Within ML-r2SCAN, W<sub>3</sub>NiC in Cmcm, No. 63 is found to have a universal anisotropy index of 0.33.

Within ML-r2SCAN, Ca<sub>2</sub>MgAg<sub>3</sub> in Pm, No. 6 is found to have a least unscreened plasma energy over polarisations of 4.54 eV.

Within ML-r2SCAN+rVV10, CuAu(101) on Ti2N(110) (anti-rutile structure) (remark: this method failed a lab check) is found to have a work of adhesion (at most twice the metal's surface energy) of 2.82 J/m².

Within ML-r2SCAN, CrTa<sub>3</sub>Zr<sub>2</sub> in Cmmm, No. 65 is found to have a Debye temperature of 260 K.

Within ML-r2SCAN, NbGePd<sub>2</sub>Pt<sub>9</sub>Au<sub>2</sub> in P6<sub>3</sub>/mmc, No. 194 is found to have a formation energy with spin-orbit coupling of -0.26 eV/atom.

Hg<sub>2</sub>O(SO<sub>4</sub>) in C2/m, No. 12 was studied in ML-r2SCAN shifted to the HSE06 gap, where its direct absorption at 589 nm equals 0.0 per μm.

Li<sub>3</sub>MgCl<sub>5</sub> in I4/mcm, No. 140 was studied in ML-r2SCAN+rVV10, where its distance to the next valence band equals 0.004 eV.

La3ZnGa3Si2 in P-62m was studied in ML-r2SCAN, where its reflectance (450 nm) equals 60.1 %.

Ca<sub>3</sub>Y<sub>2</sub>Zr<sub>13</sub>Sn<sub>6</sub> in Immm, No. 71 was studied in ML-r2SCAN, where its states at Fermi level with spin-orbit coupling equals 0.76 per eV per atom.

NaBiSnS<sub>4</sub> in Imma, No. 74 was studied in ML-r2SCAN+rVV10 and r2SCAN, where its hole Frohlich coupling equals 2.15.

Hf<sub>2</sub>Co<sub>6</sub>B in P4/mmm, No. 123 was studied in ML-r2SCAN, where its magnetisation equals 0.303 T.

CaLaSi<sub>2</sub> in Pmmn, No. 59 was studied in ML-r2SCAN, where its Young's modulus equals 106 GPa.

Cl<sub>O</sub> in C<sub>6</sub>H<sub>5</sub>K<sub>2</sub>NaO<sub>7</sub> in P-1, No. 2 was studied in ML-HSE06 (remark: further charges may be stable), where its transition level below conduction band (+1/0) equals 3.27 eV.

Within ML-r2SCAN, La3Cu2 in I4/mmm is found to have a Debye temperature of 195 K.

Within ML-r2SCAN, Hf2Nb2ZnFe20Si2B6 in Cmcm is found to have a density of 8.33 g/cm³.

Os(0001) on TiO2(101) (rutile structure) was studied in ML-r2SCAN+rVV10 (remark: this method failed a lab check), where its work of adhesion (at most twice the metal's surface energy) equals 1.62 J/m².